Surrogate-model predictions

formula & space group & case & method & remark & result \\
\hline
monoclinic HfO2 & - & complex of C at a Hf site and Fe at a Hf site & estimated HSE06 & - & stabilization energy of the pair in C_Hf(-4) + Fe_Hf(-2) → C_Hf–Fe_Hf(-6) -0.96 eV \\
theta-Al2O3 & - & Li_Al-Si_Al complex & ML-predicted HSE06 & - & Fermi-level-dependent binding energy at mid-gap 1.19 eV \\
bixbyite In2O3 & - & Sr substituting for In paired with one C atom in an interstitial position at nearest-neighbour distance & estimated HSE06 & - & binding energy (positive if they attract) (Fermi level at mid-gap) 2.23 eV \\
Ge-I & - & nearest-neighbour configuration of the Sb_Ge substitutional defect and an interstitial Cu atom & ML-HSE06 & shallow levels aren't counted & E(+2/0) − E_VBM 0.64 eV \\
beta-Si$_3$N$_4$ & - & vanadium interstitial defect adjacent to Sc incorporated on the Si sublattice & ML-estimated HSE06 & - & binding energy E$_b$ (Sc$_\text{Si}^{-}$ + vanadium$_\text{i}^{-}$ -> (Sc$_\text{Si}$–vanadium$_\text{i}$)$^{2-}$, isolated defects minus complex) 0.13 eV \\
CdTe & - & interstitial Mo atom in the +1 charge state, zinc-blende & ML-estimated r2SCAN & - & rate-limiting migration barrier 0.85 eV \\
bulk 2H-MoS2 & - & complex of O replacing a S atom and a Mo atom at an interstitial site & ML-estimated HSE06 & - & complex binding energy for total charge 0 0.38 eV \\
monoclinic ZrO2 & - & complex of Se at an O site and Sr substituting for Zr & ML-HSE06 & shallow levels aren't counted & E(+2/0) − E_VBM 1.51 eV \\
wurtzite GaN & - & Ba_Ga substitutional defect paired with Re on the Ga sublattice at nearest-neighbour distance & ML-estimated HSE06 & shallow levels aren't counted & depth of the +2/+1 level below the CBM 2.22 eV \\
hexagonal BN & - & V_N defect adjacent to a single Mg atom replacing B & ML-HSE06 & - & neutral complex dissociation energy 6 eV \\
3C-SiC & - & N_Si–V_Si complex in charge state -2 & estimated HSE06 & - & migration barrier 4.4 eV \\
SrTiO3 & I4/mcm & +1 state of mobile interstitial I, tetragonal & ML-estimated r2SCAN & - & migration barrier 1.32 eV \\
zircon-type HfSiO4 & - & nearest-neighbour pair of Al on the Si sublattice and Mg at a site normally held by Si & estimated HSE06 & - & binding energy, neutral complex from neutral partners 0.84 eV \\
GaSb & - & Pt on interstitial sites carrying total charge 0, zinc-blende & estimated r2SCAN & - & activation energy for migration 0.54 eV \\
wurtzite ZnO & - & nearest-neighbor pair of a F atom at an interstitial site and a N atom occupying an O site & ML-estimated HSE06 & - & energy released by the reaction N_O(0) + F_i(-1) → N_O–F_i(-1) 0.32 eV \\
fluorite CaF2 & - & As_Ca-Sn_Ca complex & ML-estimated HSE06 & - & binding energy (positive if they attract) (As_Ca(-3) + Sn_Ca(0) → As_Ca–Sn_Ca(-3)) 1.4 eV \\